## orthorhombic Pd₃B(001) covered by tetragonal TaRu(110), coincidence cell 2
ML-r2SCAN+rVV10 results
interfacial contact potential: -0.33 eV

## orthorhombic Y₃Ge₅(001) covered by hexagonal La₁₀Si₈O₃(101̄0)
ML-r2SCAN+rVV10 results
interfacial contact potential: -1.53 eV

## I4/mmm In(101) on P6/mmm TiB2(0001)
ML-r2SCAN+rVV10 results
interfacial contact potential: -1.06 eV

## cubic Pd₃Sn(111) covered by cubic LuS(100)
ML-r2SCAN+rVV10 results
interfacial contact potential: -2.35 eV